Machine-learning estimates for possibly hypothetical materials (not simulated directly)

Q: What does ML-r2SCAN meta-GGA give for Sr3MnN3 in P6_3/m?
A: The estimated band gap volume deformation potential is -0.2 eV.

Q: What does ML-r2SCAN meta-GGA give for Ca3HfGe2O9 in P-3m1?
A: The estimated band gap volume deformation potential is -11.1 eV.

Task: estimate the ML-r2SCAN+U result for NaTi2Ag3F12 in P-1.
Answer: estimated band gap volume deformation potential 2.3 eV

Q: What does ML-r2SCAN+U give for FeCo2(PS4)2 in P-1?
A: The estimated band gap volume deformation potential is 1.1 eV.

Q: What does ML-r2SCAN+U give for Ba2CuTaO6 in Fm-3m?
A: The estimated band gap volume deformation potential is -3.6 eV.

Task: estimate the ML-r2SCAN meta-GGA result for SrCrCuSbO6 in P-1.
Answer: estimated band gap volume deformation potential 0.3 eV

Task: estimate the ML-r2SCAN+U result for RaCo3F9 in P2_1/m.
Answer: estimated band gap volume deformation potential 1.1 eV

Q: What does ML-r2SCAN+rVV10 give for RbMg2BiTe in Pnma?
A: The estimated band gap volume deformation potential is -3.4 eV.

Q: What does ML-r2SCAN meta-GGA give for DyBi7O8F8 in Cm (remark: 4f levels left out)?
A: The estimated band gap volume deformation potential is 0.6 eV.

Q: What does ML-r2SCAN meta-GGA give for Bi2SrO6 in P-31m?
A: The estimated band gap volume deformation potential is -2.6 eV.

Task: estimate the ML-r2SCAN meta-GGA result for Ga3AgGeCl6F8 in Pm.
Answer: estimated band gap volume deformation potential 0.6 eV

Task: estimate the ML-r2SCAN+rVV10 result for Si22H34Nb2Ti2O20 in P-1.
Answer: estimated band gap volume deformation potential 0.7 eV

Q: What does ML-r2SCAN meta-GGA give for Cs4Zn4CuRuPb9 in P-1?
A: The estimated band gap volume deformation potential is 0.8 eV.

Q: What does ML-r2SCAN meta-GGA give for CaLaMgNbO6 in I-4?
A: The estimated band gap volume deformation potential is -1.9 eV.

Task: estimate the ML-r2SCAN meta-GGA result for Na3La(CO3)3 in Ama2.
Answer: estimated band gap volume deformation potential -4.8 eV

Q: What does ML-r2SCAN+rVV10 give for MnMo2H14AuC14O7 in Pc?
A: The estimated band gap volume deformation potential is 1.8 eV.

Q: What does ML-r2SCAN meta-GGA give for Ag2TeF6 in P4_2/mnm?
A: The estimated band gap volume deformation potential is 2.0 eV.

Q: What does ML-r2SCAN meta-GGA give for K3ScTa2O8 in P-3m1?
A: The estimated band gap volume deformation potential is -1.4 eV.

Q: What does ML-r2SCAN+rVV10 give for LiLu2AgO4 in P2/m?
A: The estimated band gap volume deformation potential is -1.3 eV.

Task: estimate the ML-r2SCAN meta-GGA result for sillenite Bi12ZrO20.
Answer: estimated band gap volume deformation potential 2.0 eV

Task: estimate the ML-r2SCAN meta-GGA result for Cs2SbO3F in Pnma.
Answer: estimated band gap volume deformation potential -1.7 eV

Task: estimate the ML-r2SCAN+U result for Ni5Tl5O13Cl in C2/m.
Answer: estimated band gap volume deformation potential -0.8 eV

Q: What does ML-r2SCAN+rVV10 give for NaAu3S2 in P-3m1?
A: The estimated band gap volume deformation potential is 3.9 eV.

Q: What does ML-r2SCAN meta-GGA give for LaZnAsO in P2_1?
A: The estimated band gap volume deformation potential is 1.0 eV.

Task: estimate the ML-r2SCAN+U result for cadmium pyroarsenate in C2/m.
Answer: estimated band gap volume deformation potential -4.5 eV

Q: What does ML-r2SCAN+U give for Ba2CoF7 in P2_1/c?
A: The estimated band gap volume deformation potential is 0.3 eV.

Task: estimate the ML-r2SCAN meta-GGA result for CsTeO(PO4) in C2/c.
Answer: estimated band gap volume deformation potential -0.9 eV

Task: estimate the ML-r2SCAN+U result for SnW3(PTe4)6 in P1.
Answer: estimated band gap volume deformation potential 1.0 eV

Q: What does ML-r2SCAN meta-GGA give for Y2H4Se in R-3m?
A: The estimated band gap volume deformation potential is 0.0 eV.

Q: What does ML-r2SCAN+U give for In7V9O24 in P1?
A: The estimated band gap volume deformation potential is 0.7 eV.

Task: estimate the ML-r2SCAN meta-GGA result for LiCuPO4 in Imma.
Answer: estimated band gap volume deformation potential 0.8 eV